# A fitted model's guesses for possibly hypothetical materials

Sr6Nb3Al16V6Sb3O26 (space group P1); ML-r2SCAN+rVV10 and r2SCAN; peak electromechanical coupling k² of the shear thickness mode 1.8 %
Nb2Sn (space group I4/mcm); ML-r2SCAN; ρ_0λ product 17.5 ×10⁻¹⁶ Ω m²